Rough figures, taken from calculations and perturbed at random

{"compound": "wurtzite AlN", "system": "Mn in place of one Al atom", "method": "approximate HSE06", "+2/+1 level relative to the VBM [eV]": 0.68}
{"compound": "monoclinic HfO2", "system": "nearest-neighbor pair of substitutional niobium on the hafnium sublattice and carbon substituting for oxygen", "method": "approximate HSE06", "(+4/+3) level measured from the valence band maximum [eV]": 2.1}
{"compound": "cuprite Cu2O", "system": "interstitial H next to interstitial H", "method": "approximate HSE06", "remark": "the host may rearrange around H_i–H_i(-2)", "ε(0/-2) above the valence band maximum [eV]": 1.81}
{"compound": "β-Si3N4", "system": "interstitial O", "method": "approximate HSE06", "remark": "the host may rearrange around O_i(-2)", "ε(0/-2) referenced to the valence band edge [eV]": 2.57}
{"compound": "C", "space_group": "Fd-3m", "system": "Al_C-Ge_C pair", "method": "approximate HSE06", "thermodynamic charge transition level (+1/0) from the valence band [eV]": 2.65}
{"compound": "hafnon (HfSiO4)", "system": "P_Si substitution", "method": "approximate HSE06", "transition level for +1/-1 relative to the VBM [eV]": 6.16}
{"compound": "silicon", "system": "Au_Si substitutional defect directly beside Ge at a site normally held by Si", "method": "approximate HSE06", "transition level above valence band (+1/0) [eV]": 0.24}
{"compound": "C-type Y2O3", "system": "Si on Y's site next to Zr on Y's site", "method": "approximate HSE06", "+3/+2 thermodynamic level (from VBM) [eV]": 0.42}